Surrogate-model predictions

- monoclinic HfO2, Mo_Hf-Si_Hf pair: ML-estimated HSE06 neutral complex dissociation energy 0.1 eV